Rough figures, taken from calculations and perturbed at random.

Estimated E_seg (from bulk Si) for interfacial H_i in Si0.75Ge0.25/Si(001) (1.69×10¹⁴ atoms/cm²) (remark: the alloy is an ordered stand-in) (approximate hybrid DFT (HSE06)): about -0.1 eV.
The interface segregation energy with respect to a bulk-like site in Si0.5Ge0.5 that approximate hybrid DFT (HSE06) assigns to interfacial Li_i in Si0.5Ge0.5/Si(111) (1.95×10¹⁴ atoms/cm²) (remark: the alloy is an ordered stand-in) is about 0.1 eV.
For In0.5Al0.5P on In0.5Ga0.5P(001) with F incorporated interstitially at the interface (0.78×10¹⁴ atoms/cm²), approximate DFT (r2SCAN) gives the interface segregation energy with respect to a bulk-like site in In0.5Ga0.5P as about -0.56 eV.
What does approximate hybrid DFT (HSE06) give for the interface segregation energy with respect to a bulk-like site in AlN of Se incorporated on the N sublattice at the AlN-on-GaN(0001) interface (2.85×10¹⁴ atoms/cm²)? about -0.73 eV.
Method: approximate DFT (r2SCAN); property: interface segregation energy with respect to a bulk-like site in In0.5Ga0.5P; structure: Sb in place of As or P at the interface of In0.5Ga0.5P on GaAs(001) (0.78×10¹⁴ per cm²); value: about -0.14 eV.
System: a substitutional Be impurity (Al or Ga site) at the AlAs/GaAs(001) interface (1.56×10¹⁴ atoms/cm²); functional: approximate hybrid DFT (HSE06); interface segregation energy with respect to a bulk-like site in GaAs: -0.02 eV.
The value we adopt for the approximate DFT (r2SCAN) interface segregation energy with respect to a bulk-like site in Si0.75Ge0.25 of antimony occupying Ge or Si lattice sites at the interface of Si0.75Ge0.25 on (110)-oriented silicon (0.6×10¹⁴ atoms/cm²) (remark: the alloy is an ordered stand-in) is about 0.02 eV.
Approximate DFT (r2SCAN) predicts the interface segregation energy with respect to a bulk-like site in AlAs for a substitutional Sn impurity (Al or Ga site) at the AlAs/GaAs(001) interface (0.78×10¹⁴ atoms/cm²) to be about 0.05 eV.
For a system consisting of a substitutional Sc impurity (Ga or In site) at the In0.5Ga0.5P/GaAs(001) interface (1.56×10¹⁴ atoms/cm²), the approximate DFT (r2SCAN) interface segregation energy with respect to a bulk-like site in GaAs is -0.4 eV.
Note that the approximate DFT (r2SCAN) E_seg (from bulk Ge) for In in place of Ge at the interface of GaAs on Ge(110) (1.46×10¹⁴ per cm²) is about -0.1 eV.
In the case of a substitutional Sn impurity (Al or Ga site) at the AlN/GaN(0001) interface (0.71×10¹⁴ atoms/cm²), the interface segregation energy with respect to a bulk-like site in GaN from approximate DFT (r2SCAN) is about 0.3 eV.
